{"formula": "LiBeAlCdS4", "sg": "Pccn", "case": "at 300 K", "xc": "ML-r2SCAN", "lattice thermal conductivity κ_L [W m⁻¹ K⁻¹]": 7}
{"formula": "MnScVO5", "sg": "C2/c, no. 15", "case": "at 300 K", "xc": "ML-r2SCAN+U", "lattice thermal conductivity κ_L [W m⁻¹ K⁻¹]": 3.2}
{"formula": "SrAs2O4", "sg": "C2/m", "case": "at 300 K", "xc": "ML-r2SCAN+rVV10", "lattice thermal conductivity κ_L [W m⁻¹ K⁻¹]": 3.4}
{"formula": "Na2CuTe2O8", "sg": "P-1", "case": "at 300 K", "xc": "ML-r2SCAN", "lattice thermal conductivity κ_L [W m⁻¹ K⁻¹]": 3.3}
{"formula": "Sr2YbNbO6", "sg": "P21/c, no. 14", "case": "at 300 K", "xc": "ML-r2SCAN", "lattice thermal conductivity κ_L [W m⁻¹ K⁻¹]": 3.1}
{"formula": "Cs3K2CuPtO6", "sg": "Fddd, no. 70", "case": "at 300 K", "xc": "ML-r2SCAN", "lattice thermal conductivity κ_L [W m⁻¹ K⁻¹]": 1.2}
{"formula": "Ni4Y6O13", "sg": "I-43m, no. 217", "case": "at 300 K", "xc": "ML-r2SCAN", "lattice thermal conductivity κ_L [W m⁻¹ K⁻¹]": 4}
{"formula": "K2RbAlN2", "sg": "Ibam, no. 72", "case": "at 300 K", "xc": "ML-r2SCAN+rVV10", "lattice thermal conductivity κ_L [W m⁻¹ K⁻¹]": 3.4}